Estimates, from a fitted model

For each compound: ML-estimated band-gap energy [eV]; ML-estimated enthalpy of formation [eV/atom]; ML-estimated thermal conductivity [W/mK]; ML-estimated modulus of compression [GPa]; ML-estimated ion-clamped dielectric constant
La0.3Y0.7H3 is 2.32 -0.62 3.95 75 7.2
Ba3In12PtSe21S2 is 1.70 -0.91 0.52 33.6 6.8
CdSn0.4Ge0.6P2 is 1.50 -0.18 5.8 73 10.2
Si0.98Ni0.02 is 1.00 -0.03 29.3 92 13.0
Mg0.8Zn0.2Ga2O4 is 5.19 -2.47 9.0 187 3.36
P4Si is 1.12 -0.17 8.7 43.6 10.3
Zn0.07Mn0.93Ga2Se4 is 2.54 -0.79 2.72 44.0 6.5
Ba0.3Sr0.7TiO3 is 3.35 -3.46 4.34 151 5.3
TmI0.24Br2.76 is 4.56 -2.09 0.89 18.1 3.52
InSi0.91As0.09 is 0.86 -0.01 3.72 63 16.0
CoSb2O3.96Te0.04 is 2.33 -1.43 2.27 51 4.47
Cs2Pb0.9Zr0.1Cl6 is 3.02 -1.67 0.56 10.3 2.98
P-6m2 Mo0.69W0.31S1.2Se0.8 is 1.84 -0.87 36.6 52 12.4
Cs3B6IO10 is 5.88 -2.54 1.65 46.8 2.58
RbSmCdSe3 is 2.43 -1.53 0.99 26.8 5.3
C2/m SbI0.4Cl0.6 is 1.18 -0.41 0.77 20.7 8.5
ZrNb2O7 is 3.44 -3.10 2.40 132 5.00
P4/nmm RbInSeO is 2.41 -1.40 1.76 34.7 4.05
CuBi(AsSe3)2 is 0.93 -0.19 0.95 33.3 13.2
ZrNbN3 is 1.55 -1.39 7.7 234 11.0
Al0.1Ga0.9CuTe2 is 1.35 -0.37 4.62 52 9.5
K5Au1.5Cu1.5O2 is 1.79 -0.77 1.12 23.5 3.94
KScTe2 is 1.67 -1.44 1.91 31.9 6.8
Ge0.9Sn0.1Te is 0.62 -0.22 1.24 35.3 37.5